Machine-learning estimates, not calculations

1. zincblende gallium(III) phosphide [F-43m], diffusion of interstitial nickel, charge state +2: ML-predicted r2SCAN migration barrier 0.84 eV